{"compound": "a-In36Te10Se13S41", "method": "ML-r2SCAN with HSE06's shift", "remark": "a learned potential made the glass; this method failed a lab check", "estimated band gap energy by the Tauc method [eV]": 1.31}
{"compound": "amorphous 36.1Ta2O5·44.9WO3·19CaO", "method": "ML-r2SCAN with HSE06's shift", "remark": "a learned potential made the glass; this method failed a lab check", "estimated band gap energy by the Tauc method [eV]": 4.30}
{"compound": "amorphous Cu53Hf47 oxide", "method": "ML-r2SCAN with HSE06's shift", "remark": "a learned potential made the glass; this method failed a lab check", "estimated band gap energy by the Tauc method [eV]": 3.93}
{"compound": "amorphous Si79Zr11Cr10 oxide", "method": "ML-r2SCAN with HSE06's shift", "remark": "a learned potential made the glass; this method failed a lab check", "estimated band gap energy by the Tauc method [eV]": 5.18}
{"compound": "amorphous 43.9La2O3·48.9SiO2·7.2GeO2", "method": "ML-r2SCAN with HSE06's shift", "remark": "a learned potential made the glass; this method failed a lab check", "estimated band gap energy by the Tauc method [eV]": 5.81}
{"compound": "amorphous 71.9Al2O3·24.6SiO2·3.5Li2O", "method": "ML-r2SCAN with HSE06's shift", "remark": "a learned potential made the glass; this method failed a lab check", "estimated band gap energy by the Tauc method [eV]": 5.75}
{"compound": "a-Ba0.61Hf0.39O0.695N0.463", "method": "ML-r2SCAN with HSE06's shift", "remark": "a learned potential made the glass; this method failed a lab check", "estimated band gap energy by the Tauc method [eV]": 2.95}
{"compound": "amorphous Ge13Te66S21", "method": "ML-r2SCAN with HSE06's shift", "remark": "a learned potential made the glass; this method failed a lab check", "estimated band gap energy by the Tauc method [eV]": 0.68}
{"compound": "a-Ge65As35", "method": "ML-r2SCAN with HSE06's shift", "remark": "a learned potential made the glass; this method failed a lab check", "estimated band gap energy by the Tauc method [eV]": 0.50}
{"compound": "a-Y0.75Mg0.18Sr0.07O1.052N0.215", "method": "ML-r2SCAN with HSE06's shift", "remark": "a learned potential made the glass; this method failed a lab check", "estimated band gap energy by the Tauc method [eV]": 3.45}
{"compound": "amorphous 79.6HfO2·6.6La2O3·9.9ZrO2·3.9Ta2O5", "method": "ML-r2SCAN with HSE06's shift", "remark": "a learned potential made the glass; this method failed a lab check", "estimated band gap energy by the Tauc method [eV]": 5.21}
{"compound": "amorphous Ge39Te44Se17", "method": "ML-r2SCAN with HSE06's shift", "remark": "a learned potential made the glass; this method failed a lab check", "estimated band gap energy by the Tauc method [eV]": 0.57}